{"compound": "Tl2CuC12S3N13", "space_group": "P1", "method": "ML-r2SCAN+rVV10 shifted to the HSE06 gap", "direct contribution to the absorption coefficient at 589 nm [per μm]": 0.0}
{"compound": "ZnCaN2", "space_group": "C2/m", "method": "ML-r2SCAN shifted to the HSE06 gap", "direct contribution to the absorption coefficient at 589 nm [per μm]": 6.3}